Formula, Space group, Case, Functional, Remark, Result
a-Be2P2O7/GaN, -, -, ML-r²SCAN with hybrid band edges, a learned potential made the glass; this method failed a lab check, ΔE_c (Be2P2O7 relative to GaN) 4.45 eV
Al6HfO12, R-3, "neutral point defect V_O, O-rich conditions", ML-r2SCAN meta-GGA, -, defect formation energy -0.18 eV
TlNaMgCl4, P2_1/c, -, ML-r2SCAN meta-GGA, -, "isotope-pure κ_ph at T = 300 K, averaged over directions (BTE, r2SCAN) 0.54 W/m·K"
"Nb2O5-Al2O3-SiO2 glass (33.3 mol% SiO2 and 20 mol% Al2O3, balance Nb2O5)", -, -, ML-r²SCAN with HSE06's shift, a learned potential made the glass; this method failed a lab check, predicted Tauc band gap 4.39 eV
Ni2B(101) [I4/mcm] contact on CuI(110) [F-43m], -, -, ML-r²SCAN+rVV10 with HSE06 band edges, this method failed a lab check, n-SBH 1.69 eV
Ge13S70Sb6Si11 glass, -, -, an ML model of a learned potential, -, ρ_mass 2.29 g/cm3
film of Mo3Cr on a-Al2O3, -, -, ML-r2SCAN meta-GGA, a learned potential made the glass, unrelaxed W_ad 2.34 J/m^2
Ni4CrRu3(1 0 0) surface, P4/mmm, -, ML-r2SCAN meta-GGA, -, surface formation energy 2.55 J/m^2
La2O3(0001) [P-3m1]/HfO2(100) [Pca2_1] heterojunction, -, -, ML-r²SCAN+rVV10 with HSE06 band edges, -, valence band offset E_v(La2O3) − E_v(HfO2) 0.76 eV
Zr3Al2SiN, Fd-3m, -, ML-DFT (PBEsol), -, compression modulus 151 GPa
Fe2Se2ICl, Cm, -, ML-r²SCAN+rVV10, -, hole effective mass m_h* 0.95 m₀
Re (rhenium), Fm-3m, (2 1 0)-oriented surface, ML-RPBE, -, adsorption energy of CO calculated with the RPBE functional -1.83 eV
Ba3RhIn, P2_1/m, -, ML-r2SCAN meta-GGA, -, formation energy per atom -0.33 eV/atom
NaBr (sodium bromide), Fm-3m, -, ML-r2SCAN meta-GGA, -, hole effective mass m_h* 2.11 m₀
Na6CoCl8, R-3m, -, ML-r²SCAN+rVV10, -, predicted E_gap 1.87 eV
BaCuIn2, Cmcm, "neutral point defect V_Ba, Ba-rich conditions", ML-r2SCAN meta-GGA, -, defect formation energy 2.40 eV
Si0.79Al0.21OxNy glass (N/(N+O) = 0.42), -, -, ML-r²SCAN with HSE06's shift, a learned potential made the glass; this method failed a lab check, predicted Tauc band gap 5.36 eV
Y12Hf3InSe15S3, P-31m, -, ML-r²SCAN+rVV10, -, formation energy per atom -1.96 eV/atom
Ge(110) with an Y5Sn3 overlayer, -, -, ML-r2SCAN meta-GGA, -, interfacial energy γ -0.58 J/m^2
SiSe2 (silicon diselenide), I-42d, point defect Si_i, ML-r²SCAN with HSE06 band edges, further charges may be stable, (-/0) defect level above the top of the valence band 2.22 eV
Er2O2Se(0001) [P-3m1]/Li3P(0001) [P6_3/mmc] heterojunction, -, -, ML-r²SCAN+rVV10 with HSE06 band edges, 4f levels left out, valence band offset E_v(Er2O2Se) − E_v(Li3P) -0.93 eV
P63/mmc TaS2(0001) on 4H SiC(10-10), -, -, ML-r²SCAN+rVV10 with HSE06 band edges, this method failed a lab check, n-SBH 1.56 eV
amorphous Sr54Ta46 oxide, -, -, ML-r²SCAN+rVV10, a learned potential made the glass, elastic modulus 65 GPa
Ti2Al5P(0 0 1) surface, Cmmm, -, ML-DFT (PBEsol), -, work function φ 4.20 eV